| compound | symmetry | theory | Young's modulus E [GPa] |
|---|---|---|---|
| MgLiP4 | Pc | ML-r²SCAN+rVV10 | 64 |
| ZnIn2Bi2Ru6S16 | P21/m | ML-r²SCAN+rVV10 | 112 |